Estimated by a model fitted to DFT

| crystal | method | remark | interface separation energy [J m⁻²] |
|---|---|---|---|
| Ni3S2 (01-12)/Ga (001) stack | surrogate r2SCAN+rVV10 | - | 2.48 |
| cubic ZrO2 (110)/NaAlF4 (010) stack | surrogate r2SCAN+rVV10 | - | 1.28 |
| KI (110)/AgGaSe2 (110) stack | surrogate r2SCAN+rVV10 | - | 0.26 |
| TaGe2 (0001)/Ti3Al (0001) stack | surrogate r2SCAN+rVV10 | - | 4.48 |
| RuP2 (101)/CaSe (100) stack | surrogate r2SCAN+rVV10 | - | 0.89 |
| HfMo2 (111)/Zn (0001) stack | surrogate r2SCAN+rVV10 | - | 3.48 |
| Ti2GaC (0001)/LiO (0001) stack | surrogate r2SCAN+rVV10 | this method failed a lab check: work of separation | 10.85 |
| Pnma Co2Si(100) on Pm-3m Ni3Ge(111) | surrogate r2SCAN+rVV10 | - | 3.88 |